Surrogate-model predictions for materials that may not exist (not first-principles results):

compound	method	remark	work of separation W$_{sep}$ [J m-2]
film of Cu(111) on Sr-ended cubic perovskite-type SrVO$_{3}$(001)	ML-r2SCAN+rVV10	this method failed a lab check	1.0
film of Ni(001) on TiSi$_{2}$(111) (C54 type)	ML-r2SCAN+rVV10	this method failed a lab check	4.3
film of CoAl(110) on ZrO$_{2}$(001) (tetragonal zirconia type)	ML-r2SCAN+rVV10	this method failed a lab check	1.4
film of Sb(0001) on Mo-ended tungsten carbide-type MoC(0001)	ML-r2SCAN+rVV10	this method failed a lab check	1.7
film of Ba(110) on γ-LiAlO2-type LiAlO$_{2}$(100)	ML-r2SCAN+rVV10	this method failed a lab check	0.5
film of Pt(001) on Sn-ended 211 MAX-type Zr$_{2}$SnC(0001)	ML-r2SCAN+rVV10	this method failed a lab check	4.3
film of Al(111) on SiO$_{2}$(001) (α-cristobalite type)	ML-r2SCAN+rVV10	this method failed a lab check	1.6
film of V(110) on rutile-type ZnF$_{2}$(110)	ML-r2SCAN+rVV10	this method failed a lab check	1.6
film of TiN(001) on Sc-ended aluminium diboride-type ScB$_{2}$(0001)	ML-r2SCAN+rVV10	this method failed a lab check	2.3
film of Os(0001) on La-ended X1 oxyorthosilicate-type La$_{2}$SiO$_{5}$(010)	ML-r2SCAN+rVV10	this method failed a lab check	1.1
Mg(0001) on InTaO4(010) (wolframite structure)	ML-r2SCAN+rVV10	this method failed a lab check	1.7
film of Pt$_{3}$Sn(111) on rock salt-type SrO(001)	ML-r2SCAN+rVV10	this method failed a lab check	1.1
film of Ga(010) on fluorite-type CaF$_{2}$(111)	ML-r2SCAN+rVV10	this method failed a lab check	0.3
Zn(0001) on Si-ended Mo3Si(110) (A15 structure)	ML-r2SCAN+rVV10	this method failed a lab check	2.1
Pb(001) on C(111) (diamond structure)	ML-r2SCAN+rVV10	this method failed a lab check	0.4
film of NiAl(110) on wolframite-type MgWO$_{4}$(010)	ML-r2SCAN+rVV10	this method failed a lab check	0.6
film of Ir(111) on Hf-ended aluminium diboride-type HfB$_{2}$(0001)	ML-r2SCAN+rVV10	this method failed a lab check	6.3
Tl(0001) on SrSnO3(001) (orthorhombic perovskite structure)	ML-r2SCAN+rVV10	this method failed a lab check	0.8
film of CuAu(101) on antifluorite-type Na$_{2}$O(110)	ML-r2SCAN+rVV10	this method failed a lab check	1.1
film of Pt(111) on FeB-type TiSi(110)	ML-r2SCAN+rVV10	this method failed a lab check	4.4
film of Pd(111) on CrB-type TaB(111)	ML-r2SCAN+rVV10	this method failed a lab check	4.7
film of Os(0001) on Al-ended 211 MAX-type Ta$_{2}$AlC(0001)	ML-r2SCAN+rVV10	this method failed a lab check	4.9
film of Mo(110) on matlockite-type LaOBr(001)	ML-r2SCAN+rVV10	this method failed a lab check	0.6
Re(0001) on MgCO3(10−14) (calcite structure)	ML-r2SCAN+rVV10	this method failed a lab check	0.6